Predictions of a model fitted to DFT for materials that may not exist (not first-principles results).

formula; symmetry; system; functional; remark; result
hexagonal CuO; P6_3mc; arsenic dopant on an oxygen site (As_O); an ML model of the study of a defect (r2SCAN, against HSE06's band edges); further charges may be stable; defect's formation energy in mid-gap, under the growth that favours it 3.94 eV
orthorhombic PtSiSb; Pbca; nitrogen dopant on an antimony site (N_Sb), defect formation energy minimized over growth conditions; ML-r2SCAN with HSE06 band edges; further charges may be stable; formation energy with Fermi level in mid gap 5.10 eV